Surrogate-model predictions

crystal & theory & remark & work of separation [J/m²] \\
\hline
InSe(0001) (P63/mmc)/TlInTe2(211) (I4/mcm) & ML-estimated r²SCAN+rVV10 & - & 0.2 \\
CaCd2As2(0001) (P-3m1)/Tm2O2S(0001) (P-3m1) & ML-estimated r²SCAN+rVV10 & - & 0.7 \\
V3Ge(111) (Pm-3n)/RbLaO2(0001) (R-3m) & ML-estimated r²SCAN+rVV10 & this method failed a lab check: work of separation & 0.3 \\
Ti2O(01-11) (P-3m1)/AlInP2(001) (P-4m2) [zincblende (100)] & ML-estimated r²SCAN+rVV10 & this method failed a lab check: work of separation & 2.1 \\
NdGa2(0001) (P6/mmm)/YNi2(100) (Fd-3m) & ML-estimated r²SCAN+rVV10 & - & 3 \\
SiO2(111) (α-cristobalite structure)/Ce(111) interface & ML-estimated r²SCAN+rVV10 & this method failed a lab check: a work of adhesion's change between two substrates & 1.5 \\
IrO2(110) (rutile type)/Li(110) interface & ML-estimated r²SCAN+rVV10 & this method has passed no lab check, and failed one on pairs that react & 3.5 \\
NbAs(101) (I41md)/CaIn2P2(0001) (P63/mmc) & ML-estimated r²SCAN+rVV10 & this method failed a lab check: work of separation & 1.8 \\
TiRu(110) (Pm-3m)/VNi3(101) (I4/mmm) & ML-estimated r²SCAN+rVV10 & - & 4.9 \\
RuO2(110) (P42/mnm)/KI(100) (Fm-3m) & ML-estimated r²SCAN+rVV10 & this method failed a lab check: work of separation & 0.6 \\
Fm-3m RbH(100) on P4/nmm PrOI(001) & ML-estimated r²SCAN+rVV10 & - & 0.2 \\
FeCo(110) (Pm-3m)/Sr(10-11) (P63/mmc) & ML-estimated r²SCAN+rVV10 & - & 2.2 \\